# Properties predicted by machine learning for materials that may not exist

1. lead niobium oxide (Pb4Nb2O9) (space group P-3c1): ML-r²SCAN+U effective hole mass for density of states calculations 1.3 m0